# Estimates from a network trained on simulations for known or invented materials (not simulated directly)

ML-DFT-r2SCAN run on Ba3SrSnPb3F24 (P21) finished: static k value = 9.0
ML-r²SCAN on a learned potential's paths run on Rh3N4 (P4/mnc), vacancy-mediated Rh self-diffusion, path: the easiest finished: migration barrier Em = 1.98 eV